| Compound | Symmetry | System | Functional | Remark | Formation energy with Fermi level in mid gap [eV] |
|---|---|---|---|---|---|
| Mg16Zn3Hg7Te22S4 | Cc, monoclinic | Hg vacancy, at the defect's most favorable μ limit | ML-r²SCAN+rVV10 with HSE06 band edges | further charges may be stable | 1.32 |
| ordered MgSn0.5Ge0.5As2 | I-4, tetragonal | As vacancy, at the defect's most favorable μ limit | ML-r²SCAN+rVV10 with HSE06 band edges | further charges may be stable | 2.10 |